Estimates from a network trained on simulations for materials that may not exist

| Compound | Space group | System | Theory | Remark | Result |
|---|---|---|---|---|---|
| lanthanum yttriate | Pnma | O interstitial, growth conditions giving the lowest defect formation energy | ML-r2SCAN with HSE06 band edges | further charges may be stable | formation energy with the Fermi level at midgap -0.16 eV |
| cadmium silicon diphosphide | I$\bar{4}$2d | substitutional As on the P site, growth conditions giving the lowest defect formation energy | ML-r2SCAN with HSE06 band edges | further charges may be stable | formation energy with the Fermi level at midgap 0.12 eV |
| Ga$_{4}$C$_{2}$SeS | I$\bar{4}$ | substitutional Mg on the Ga site | an ML model of the study of a defect (r2SCAN, against HSE06's band edges) | further charges may be stable | E$_{form}$ (mid-gap Fermi level, growth conditions favoring the defect) 2.05 eV |
| ZnBe$_{2}$Te$_{3}$ | Fdd2 | Zn vacancy defect, growth conditions giving the lowest defect formation energy | ML-r2SCAN with HSE06 band edges | further charges may be stable | formation energy with the Fermi level at midgap -0.02 eV |
| bismuth tungsten oxide | Pca2$_{1}$ | substitutional N on the O site | an ML model of the study of a defect (r2SCAN, against HSE06's band edges) | further charges may be stable | E$_{form}$ (mid-gap Fermi level, growth conditions favoring the defect) 2.80 eV |
| Y$_{9}$Lu$_{2}$In$_{3}$Ga$_{6}$O$_{30}$ | C2/c | Y antisite on the In site, growth conditions giving the lowest defect formation energy | ML-r2SCAN with HSE06 band edges | further charges may be stable | formation energy with the Fermi level at midgap 0.09 eV |
| trilithium niobate | C2/c | substitutional F on the O site, growth conditions giving the lowest defect formation energy | ML-r2SCAN with HSE06 band edges | further charges may be stable | formation energy with the Fermi level at midgap -0.33 eV |
| ScInSe$_{2}$ | R3m | Sc interstitial, growth conditions giving the lowest defect formation energy | ML-r2SCAN+rVV10 with HSE06 band edges | further charges may be stable | formation energy with the Fermi level at midgap 2.23 eV |